At the ML-r2SCAN+rVV10 with HSE06 band edges level, PtSe2 monolayer/Sn(101) (remark: this method failed a lab check) shows an Ec − EF at the interface of 0.73 eV.

At the ML-r2SCAN+rVV10 with HSE06 band edges level, monolayer MoSe2 on Zn(10-10) (remark: this method failed a lab check) shows an Ec − EF at the interface of 0.71 eV.

According to ML-r2SCAN+rVV10 with HSE06 band edges, ZrS3 monolayer/Pd(111) (remark: this method failed a lab check) has an Ec − EF at the interface of 0.43 eV.

At the ML-r2SCAN+rVV10 with HSE06 band edges level, ZrSe2 monolayer/TiN(100) (remark: this method failed a lab check) shows an Ec − EF at the interface of 0.18 eV.

According to ML-r2SCAN+rVV10 with HSE06 band edges, phosphorene monolayer/Zn(10-10) (remark: this method failed a lab check) has an Ec − EF at the interface of 0.39 eV.

According to ML-r2SCAN+rVV10 with HSE06 band edges, monolayer GaS on AuIn2(111) (remark: this method failed a lab check) has an Ec − EF at the interface of 0.60 eV.

According to ML-r2SCAN+rVV10 with HSE06 band edges, ZrS3 monolayer/ZrSiSe (remark: this method failed a lab check) has an Ec − EF at the interface of 0.29 eV.

At the ML-r2SCAN+rVV10 with HSE06 band edges level, h-BN monolayer/In(101) (remark: this method failed a lab check) shows an Ec − EF at the interface of 2.52 eV.